# Approximate values from a learned model for materials that may not exist (not first-principles results)

TeSe3F12 [P1]
functional: ML-r2SCAN+rVV10
effective mass of holes: 5.5 m_0

Ga4H10C9N5 [P-1]
functional: ML-r2SCAN+rVV10
effective mass of holes: 3.8 m_0

RbTlK2Cl6 [Imm2]
functional: ML-r2SCAN+rVV10
effective mass of holes: 4.2 m_0

C6H18Br4MnN2 [P21/c]
functional: ML-r2SCAN+rVV10
effective mass of holes: 11.5 m_0

C8H6F4CuN4 [P21/c]
functional: ML-r2SCAN+rVV10
effective mass of holes: 12.1 m_0

Y2ScVO6 [R3]
functional: ML-r2SCAN+U
effective mass of holes: 18.2 m_0

double perovskite Ca3TeO6
functional: ML-r²SCAN
effective mass of holes: 5.0 m_0

KSnVO5 [C2/c]
functional: ML-r²SCAN
effective mass of holes: 3.4 m_0

Fe9TeAs2O18 [Cm]
functional: ML-r2SCAN+U
effective mass of holes: 11.4 m_0

KInCl4 [Pnna]
functional: an ML model of a calculation of effective masses (r2SCAN on HSE06's structure, without spin-orbit coupling)
avg. m_h*: 6.7 m_0

Fe2Ga4TlBa4Se13 [Cm]
functional: ML-r²SCAN
effective mass of holes: 11.8 m_0

BaFr4Te11S3 [P2221]
functional: ML-r2SCAN+rVV10
effective mass of holes: 1.24 m_0

NiAlLiBr6 [P-31c]
functional: ML-r2SCAN+rVV10
effective mass of holes: 2.67 m_0

MnK2P2S6 [P43212]
functional: ML-r2SCAN+rVV10
effective mass of holes: 7.5 m_0

NbSr2N3 [Cmc21]
functional: ML-r²SCAN
effective mass of holes: 2.90 m_0

Sr2Ca2PuS2Cl10 [P-1]
functional: ML-r2SCAN+rVV10
effective mass of holes: 11.9 m_0